P21/m ZrSe3(001) on Pnma YAlO3(100), fit 2
functional: ML-r2SCAN+rVV10 with HSE06 band edges
VBO (film − the substrate): 1.7 eV

Fm-3m AgBr(111)/Fd-3m Ca<sub>2</sub>Ta<sub>2</sub>O<sub>7</sub>(110)
functional: ML-r2SCAN+rVV10 with HSE06 band edges
VBO (film − the substrate): 0.4 eV